Learned estimates of DFT results for known or invented materials (not calculations).

ML-DFT-r2SCAN gives tetragonal Hf2Na2CuTi3O12 (space group P4/mmm, no. 123) an estimated least direct gap of 0.8 eV.
ML-DFT-r2SCAN predicts that Ba7CaHf3Pd8O27 (space group P2) has an estimated least direct gap of 0.5 eV.